Surrogate-model predictions for possibly hypothetical materials (not first-principles results):

Ca2Sc4Al5 (Immm) was studied in ML-r2SCAN meta-GGA, where its electronic DOS g(EF) equals 0.573 per eV per atom.